Machine-learning estimates, not calculations

estimated HSE06 gives a complex of substitutional calcium on the aluminum sublattice and a carbon interstitial in wurtzite AlN (remark: shallow levels aren't counted) a transition level for 0/-1 relative to the VBM of 2.91 eV.